Surrogate-model predictions

silicon dioxide (SiO2) in P3_221, P–vacancy pair moving on the O sublattice, α-quartz, 3+ charge state by ML-HSE → migration barrier 3.52 eV
scandia (Sc2O3) in Ia-3, Cl–vacancy pair moving on the O sublattice, bixbyite, 1+ charge state by ML-r²SCAN → migration barrier 3.57 eV
niobium metal (Nb) in Im-3m, interstitial B (B(i)) diffusion, bcc by surrogate r²SCAN → migration barrier 1.06 eV
carbon (C) in Fd-3m, Se–vacancy pair moving on the C sublattice, diamond-cubic, 2- charge state by estimated r²SCAN → migration barrier 8.54 eV
zinc telluride (ZnTe) in F-43m, interstitial Mn (Mn(i)) diffusion, zinc-blende, 2+ charge state by estimated HSE → migration barrier 0.63 eV
SiC in F-43m, Fe migration by the interstitial mechanism, 3C, charge +1 by ML-predicted HSE → migration barrier 2.47 eV
TiO2 in I41/amd, Zr migration by the interstitial mechanism, anatase, charge +2 by estimated r²SCAN → migration barrier 1.25 eV
In2O3 in Ia-3, Re migration by the interstitial mechanism, bixbyite, charge +2 by ML-r²SCAN → migration barrier 1.56 eV
hafnia (HfO2) in P2_1/c, interstitial Cu (Cu(i)) diffusion, monoclinic, neutral charge state by ML-r²SCAN → migration barrier 1.88 eV
cadmium telluride (CdTe) in F-43m, interstitial La (La(i)) diffusion, zinc-blende, 3+ charge state by surrogate HSE → migration barrier 1.07 eV
boron nitride (BN) in P6_3/mmc, Se–vacancy pair moving on the N sublattice, hexagonal, neutral charge state by ML-predicted r²SCAN → migration barrier 5.81 eV
calcium fluoride (CaF2) in Fm-3m, interstitial Co (Co(i)) diffusion, fluorite-type, neutral charge state by ML-estimated r²SCAN → migration barrier 1.3 eV
indium(III) phosphide (InP) in F-43m, Na–vacancy pair moving on the In sublattice, zinc-blende, 5- charge state by ML-predicted r²SCAN → migration barrier 1.69 eV
zinc(II) oxide (ZnO) in P6_3mc, interstitial F (F(i)) diffusion, wurtzite, 1+ charge state by estimated r²SCAN → migration barrier 1.36 eV
stannic oxide (SnO2) in P4_2/mnm, interstitial Ti (Ti(i)) diffusion, rutile, 2+ charge state by ML-estimated HSE → migration barrier 1.24 eV
LiTaO3 in R3c, Co migration by the interstitial mechanism, rhombohedral, charge +3 by ML-predicted r²SCAN → migration barrier 2.15 eV
beryllia (BeO) in P6_3mc, interstitial Hf (Hf(i)) diffusion, wurtzite, 4+ charge state by estimated HSE → migration barrier 3.02 eV
yttria (Y2O3) in Ia-3, interstitial Cl (Cl(i)) diffusion, bixbyite, 3+ charge state by estimated r²SCAN → migration barrier 2.04 eV
zirconium dioxide (ZrO2) in P2_1/c, interstitial Ta (Ta(i)) diffusion, monoclinic, 3+ charge state by surrogate r²SCAN → migration barrier 2.5 eV
TiC in Fm-3m, F migration by the vacancy mechanism, rock-salt, on Ti's site, paired with a vacancy of Ti by ML-r²SCAN → migration barrier 4.78 eV
copper(I) oxide (Cu2O) in Pn-3m, interstitial Ar (Ar(i)) diffusion, cuprite, neutral charge state by estimated r²SCAN → migration barrier 0.32 eV
LAO (LaAlO3) in R-3c, interstitial Ta (Ta(i)) diffusion, rhombohedral, 3+ charge state by ML-predicted r²SCAN → migration barrier 1.91 eV
lanthana (La2O3) in P-3m1, interstitial Ni (Ni(i)) diffusion, hexagonal, 1+ charge state by estimated r²SCAN → migration barrier 0.66 eV
Y3Al5O12 in Ia-3d, Ta migration by the interstitial mechanism, garnet, charge +2 by estimated r²SCAN → migration barrier 1.24 eV